Surrogate-model predictions

- h-BN [P63/mmc, #194], nitrogen–calcium complex (N_B–Ca_B): surrogate HSE binding energy (positive if they attract) (Fermi level at mid-gap) 1.78 eV
- o-HfO2 [Pca21, #29], pair made of an interstitial vanadium atom and zirconium at the hafnium position: surrogate HSE binding energy (positive if they attract) (Zr_Hf(0) + vanadium_i(+2) → Zr_Hf–vanadium_i(+2)) 0.04 eV
- bulk 2H-WSe2 [P63/mmc, #194], Sb_i migration, charge state -1: surrogate r²SCAN migration barrier 1.23 eV
- α-Al2O3, aluminum–carbon complex (Al_i–C_Al): surrogate HSE (remark: shallow levels aren't counted) transition level above valence band (+2/0) 4.95 eV
- A-type La2O3, hydrogen–iron complex (H_i–Fe_La): surrogate HSE binding energy (positive if they attract) (Fe_La(+2) + H_i(+1) → Fe_La–H_i(+3)) 0.22 eV
- α-GaN, scandium–arsenic complex (Sc_Ga–As_Ga): ML-estimated HSE binding energy (positive if they attract) (As_Ga(0) + Sc_Ga(0) → As_Ga–Sc_Ga(0)) 0.25 eV
- cubic Y2O3 [Ia-3, #206], zirconium–titanium complex (Zr_Y–Ti_Y): ML-HSE (remark: shallow levels aren't counted) transition level below conduction band (-1/-2) 0.12 eV
- tungstenite (WS2) [P63/mmc, #194], scandium–aluminum complex (Sc_W–Al_W): surrogate HSE binding energy (positive if they attract) (Fermi level at mid-gap) -0.62 eV